Estimates for ideal, clean interfaces

With ML-estimated r²SCAN+rVV10, we obtain for a trigonal Ta2C(01-11)/cubic Li2O(111) junction (remark: this method failed a lab check: work of separation) a separation work of 1.35 J m⁻².